crystal & space group & system & theory & remark & result \\
\hline
BaSiN2 & R3 & (0001) surface & ML-DFT-r2SCAN & - & surface energy σ 0.9 J m-2 \\
Al$_{0.5}$In$_{0.5}$As/Al$_{0.75}$In$_{0.25}$As interface, strained to In$_{0.3125}$Al$_{0.6875}$As$_{0.9375}$P$_{0.0625}$ (001) & - & - & ML-HSE06 + SOC & this method failed a lab check & valence band offset (In$_{0.5}$Al$_{0.5}$As relative to In$_{0.25}$Al$_{0.75}$As) 0.2 eV \\
Au3PS4 & C2/m & neutral S vacancy, S-rich & ML-DFT-r2SCAN & - & defect formation enthalpy ΔH$_f$ 1.2 eV \\
Nb$_9$O$_{14}$ & P4mm & - & ML-DFT-r2SCAN & - & predicted E$_g$ 0.0 eV \\
Be$_2$AlSbTe$_2$ & Pmmm & - & ML-r²SCAN+rVV10 & - & hole effective mass m$_h$* 0.4 m_e \\
SrGaSnH & P3m1 & temperature: 300 & ML-DFT-r2SCAN & - & average LTC at room temperature excluding isotope scattering, from r2SCAN Boltzmann transport calculations 6 W/mK \\
amorphous germanium-tellurium-selenium (15 at.% Ge, 62 at.% Te and 23 at.% Se) & - & - & ML-DFT-HSE06 & a learned potential made the glass & predicted bandgap without tail states 1.4 eV \\
In0.6875Al0.1875Ga0.125As/Al0.5Ga0.5As0.125Sb0.875 on In0.375Al0.625As(001) & - & - & ML-HSE06 + SOC & this method failed a lab check & valence band offset (In$_{0.6875}$Al$_{0.1875}$Ga$_{0.125}$As relative to Al$_{0.5}$Ga$_{0.5}$As$_{0.125}$Sb$_{0.875}$) -0.6 eV \\
Co(C$_4$H$_6$O$_8$)(O$_3$)$_2$ & P-1 & - & ML-r²SCAN+rVV10 & - & hole effective mass m$_h$* 17 m_e \\
CaSnN2 & R-3m & - & ML-DFT-r2SCAN & - & modulus of elasticity in shear 108 GPa \\
amorphous Hf76Zr17Si7 oxide & - & - & ML-r²SCAN+rVV10 & a learned potential made the glass & elastic modulus (E) 143 GPa \\
Ca$_2$HfAsO$_6$ & Fm-3m & - & ML-DFT-HSE06 & - & predicted E$_g$ 0.0 eV \\